Machine-learning estimates, not calculations

Formula  System  Functional  Hopping barrier for long-range diffusion [eV]
θ-Al2O3  C_i(0)  ML-predicted HSE06  1.69